Surrogate-model predictions

{"compound": "orthorhombic HfSi (001)/hexagonal NiSb (10-10) stack", "method": "estimated r2SCAN+rVV10", "work per unit area to separate the interface into two free surfaces [J/m²]": 1.7}